Surrogate-model predictions

hexagonal barium nickelate (11-20) deposited on rhombohedral KNdTe2(10-14) by ML-estimated r2SCAN+rVV10 => interfacial work of separation 1.35 J/m^2